Estimated by a model fitted to DFT

c-In2O3, Be occupying one In site directly beside Sn at a site normally held by In; estimated HSE06; binding energy of the pair in charge state +1: 0.15 eV
wurtzite AlN, Sc_Al-Al_i pair; ML-estimated HSE06; binding energy (Fermi level at the valence band's top): 0.68 eV
monoclinic ZrO2, first-neighbour pair formed by Ca occupying one Zr site and Hf on the Zr sublattice; surrogate HSE06; Fermi-level-dependent binding energy at mid-gap: 0.02 eV
wurtzite GaN, Si at a site normally held by N in the first coordination shell of the Se_N substitutional defect; surrogate HSE06; equilibrium binding energy at mid-gap: 0.47 eV